However they are worded, all statements below give machine-learned estimates of the named method's results, not calculations or measurements. Some random noise has been added.

For the trap binding energy (last interstitial only, all species neutral, positive if trapped) of the defect in diamond-cubic germanium made by adding Ru at an interstitial site to a dopant-vacancy complex of composition Ga2V, surrogate hybrid DFT (HSE06) yields 3.2 eV.
With surrogate hybrid DFT (HSE06), the complex binding energy (isolated defects minus complex) for neutral pair from neutral constituents for La on Ge's site next to P on Ge's site in diamond-cubic Ge (Fd-3m) is about 1.8 eV.
Checked the surrogate hybrid DFT (HSE06) binding energy Eb for neutral pair from neutral constituents (positive means attraction) for the vacancy-Mn pair (V_{W}–Mn_{i}) in 2H-Se2W and got about 4.2 eV.
Modelling a H substitutional adjacent to a Pd substitutional (H_Ge–Pd_Ge) in germanium (Ge) with surrogate hybrid DFT (HSE06), one finds that the complex binding energy for neutral defects (isolated defects minus complex) is 1.26 eV.
Q: What is the surrogate DFT (r2SCAN) segregation energy (dopant energy at the best interface site minus that inside the semiconductor) for the C interstitial in the interfacial region of PtSi/Ge(111) (remark: an idealized interface)? A: -1.81 eV.
The short answer is that the surrogate hybrid DFT (HSE06) pair binding energy (neutral defects, positive = bound) for the Zr_i–Pd_Ge center in zinc-blende SiGe (#216, alloy in an ordered configuration) is about 2.0 eV.
The table lists the surrogate DFT (r2SCAN) relaxed separation work (lower of the values for leaving the impurity on the film or on the substrate) for an overlayer of Au(111) on YVO4(100) (zircon structure) with Cr at a dose of 2.2e14 cm^-2 at the buried interface (remark: not checked against measurements) as 0.6 J m-2.
Surrogate hybrid DFT (HSE06) puts the binding energy (positive if they attract) (between neutral defects) for the Hf–N complex (Hf_Si–N_Si) in Si at 2.29 eV.
Our surrogate DFT (r2SCAN) estimate of the relaxed work of separation for Pd(001) on RuO2(101) (rutile structure) with C at 0.90 monolayer coverage between them (remark: not checked against measurements) is about 1.68 J m-2.
Surrogate DFT (r2SCAN) predicts the relaxed film-substrate work of separation for the K(110)/TiC(110) (rock salt structure) junction incorporating a sheet density of 4.2e14 O atoms per cm² (remark: not checked against measurements) to be about 1.54 J m-2.
Within surrogate hybrid DFT (HSE06), the E_bind (energy cost of separating the pair) for neutral pair from neutral constituents for Cd on Ce's site next to interstitial Al in ceria (CeO2) (Fm-3m) comes to 4.2 eV.
